Estimates for ideal, clean interfaces

compound; theory; remark; work of separation [J/m²]
AlB2-type YSi2 (11-20)/tetragonal Nb3Si2 (100) interface; ML-estimated r2SCAN+rVV10; -; 2.61
tetragonal V8N (100)/hexagonal LaGa2 (10-12) interface; ML-estimated r2SCAN+rVV10; -; 3.3
Fm-3m Au(110) on Pm-3m Ni3Si(110); ML-estimated r2SCAN+rVV10; -; 3.52
tetragonal SrNb4O6 (001)/hexagonal K3P (0001) interface; ML-estimated r2SCAN+rVV10; this method failed a lab check: work of separation; 0.57